Machine-learning estimates, not calculations

Ti$_{5}$Si$_{4}$(001) (P4$_{1}$2$_{1}$2) on MgPd(100) (Pm$\bar{3}$m)
functional: ML-predicted r2SCAN+rVV10
work of separation (WoS): 3.8 J m⁻²

Co$_{2}$AlSi$_{2}$(01$\bar{1}$1) (P$\bar{3}$m1) on Pt$_{2}$Si$_{3}$(0001) (P6$_{3}$/mmc)
functional: ML-predicted r2SCAN+rVV10
work of separation (WoS): 2.6 J m⁻²